Machine-learning estimates, not calculations

Calculations on Mo at a Ga site beside Hf replacing a Ga atom in wurtzite GaN with ML-HSE06 yield a pair binding energy (Hf_Ga(+1) + Mo_Ga(+1) → Hf_Ga–Mo_Ga(+2)) of -0.22 eV.
Calculations on the Ta_Al-Co_i pair in wurtzite AlN with surrogate HSE06 (remark: shallow levels aren't counted) yield a (+3/+2) level measured from the valence band maximum of 2.69 eV.
Calculations on Ti substituting for Zr and the Re-on-Zr substitution side by side in Hf0.5Zr0.5O2 in hafnia's polar orthorhombic form, with Hf and Zr in alternate (001) planes with estimated HSE06 yield a pair binding energy (Re_Zr(0) + Ti_Zr(0) → Re_Zr–Ti_Zr(0)) of 0.13 eV.
Calculations on interstitial Ru diffusion in Y3Al5O12 (Ia-3d) (garnet, charge +4) with surrogate r2SCAN yield a migration barrier of 1.49 eV.
Calculations on a nearest-neighbor pair of Zr in place of one Hf atom and S on the O site in HfO2 (Pca21) with estimated HSE06 yield a binding energy (positive if they attract) (S_O(0) + Zr_Hf(0) → S_O–Zr_Hf(0)) of 0.01 eV.
With ML-predicted r2SCAN, we obtain for migration of interstitial Sc in CdTe (F-43m) (zinc-blende, charge +1) an energy barrier for diffusion (excluding formation) of 0.88 eV.
Calculations on interstitial Cr next to interstitial Cu in hexagonal La2O3 (P-3m1) with estimated HSE06 yield a binding energy with pair and constituents neutral of 0.73 eV.
With ML-estimated HSE06, we obtain for an interstitial Cu atom paired with the Sn_Hf substitutional defect at nearest-neighbour distance in hafnon (HfSiO4) (remark: shallow levels aren't counted) a transition level above valence band (-1/-3) of 6.5 eV.
Calculations on Ag replacing a C atom paired with interstitial Ni in 4H-SiC with estimated HSE06 (remark: shallow levels aren't counted) yield a thermodynamic +2/+1 level above the valence band of 0.3 eV.
With estimated HSE06, we obtain for the Cl interstitial immediately neighbouring Ta at a site normally held by Si in orthorhombic Si2N2O (remark: shallow levels aren't counted) a +1/0 charge-state transition energy above the VBM of 1.68 eV.
With ML-estimated HSE06, we obtain for selenium replacing a nitrogen atom beside an Al_B substitution in bulk hexagonal BN a pair binding energy for a Fermi level at mid-gap of 0.13 eV.
Calculations on a N_i interstitial beside substitutional Sn on the Zr sublattice in baddeleyite (ZrO2) with ML-predicted HSE06 yield a reaction energy gain for Sn_Zr(0) + N_i(+3) → Sn_Zr–N_i(+3) of 0.59 eV.
With surrogate HSE06, we obtain for the nearest-neighbour configuration of F occupying one O site and Sb at a site normally held by Ga in beta-Ga2O3 (C2/m) (remark: shallow levels aren't counted) a +3/+1 level relative to the VBM of 2.64 eV.
With surrogate HSE06, we obtain for a complex of Y at a site normally held by Si and interstitial H at nearest-neighbour separation in alpha-quartz SiO2 a binding energy (positive if they attract) (Y_Si(-1) + H_i(-1) → Y_Si–H_i(-2)) of -0.48 eV.
With ML-predicted HSE06, we obtain for mobile interstitial Mo, q = +2 in SnO2 (rutile) a migration energy of 1.56 eV.
Calculations on Si in place of one P atom beside Ge replacing an In atom in zinc-blende InP (F-43m) with ML-HSE06 yield a neutral binding energy of 2.05 eV.
Calculations on the C_O-V_O pair carrying total charge +2 in In2O3 (bixbyite) with ML-r2SCAN yield a diffusion barrier of 1.8 eV.
Calculations on Y_i in charge state +3 in Al2O3 (corundum) with surrogate HSE06 yield a rate-limiting migration barrier of 3.8 eV.
Calculations on Cu on Sc's site next to Ga on Sc's site in cubic Sc2O3 (Ia-3) with surrogate HSE06 (remark: shallow levels aren't counted) yield a transition level above valence band (+1/0) of 0.73 eV.
Calculations on Ge on C's site next to interstitial F in C (Fd-3m) with surrogate HSE06 (remark: shallow levels aren't counted) yield a position of the 0/-1 level above the VBM of 0.68 eV.
Calculations on a complex of Re on the Ti site and Zn at a Ti site in anatase (TiO2) with surrogate HSE06 yield a fixed-charge binding energy (q = -1) of 0.32 eV.
Calculations on P on the Se sublattice and one Ti atom in place of a host W atom side by side in 2H-WSe2 (P63/mmc) with ML-HSE06 yield a charge-conserving binding energy for P_Se(-1) + Ti_W(-1) → P_Se–Ti_W(-2) of -0.5 eV.
Calculations on a vanadium interstitial defect complexed with a C interstitial defect in Si with ML-predicted HSE06 (remark: shallow levels aren't counted) yield a (0/-) acceptor level below the conduction band of 0.08 eV.
With surrogate r2SCAN, we obtain for the Nb interstitial in the 0 charge state in zinc-blende GaAs a kinetic barrier to long-range diffusion of 1.48 eV.
Calculations on the Ba_Si-C_i complex in β-Si3N4 with ML-predicted HSE06 yield a binding energy (positive if they attract) (Fermi level at the valence band's top) of 1.19 eV.